Estimates for ideal, clean interfaces

rhombohedral LiPb(10-11)/cubic Pd$_{13}$Te$_3$(100)
functional: surrogate r2SCAN+rVV10
work of separation: 2.32 J/m²

cubic FeCo(110)/trigonal lanthanum oxide (0001)
functional: surrogate r2SCAN+rVV10
remark: this method failed a lab check: work of separation
work of separation: 1.27 J/m²